{"formula": "Ba3GeS5", "sg": "Pnma", "case": "(011) surface, from the bulk band edges", "xc": "ML-DFT-HSE06", "ionisation energy [eV]": 4.73}
{"formula": "Li3GaP2", "sg": "Cmce", "case": "(111) surface, from the bulk band edges", "xc": "ML-DFT-HSE06", "ionisation energy [eV]": 4.07}
{"formula": "Ga6As4OsS13", "sg": "P21/c", "case": "(010) surface, from the bulk band edges", "xc": "ML-DFT-r2SCAN", "ionisation energy [eV]": 5.28}
{"formula": "Ca3O2(AsO4)", "sg": "Cmc21", "case": "(100) surface, from the bulk band edges", "xc": "ML-DFT-r2SCAN", "ionisation energy [eV]": 4.70}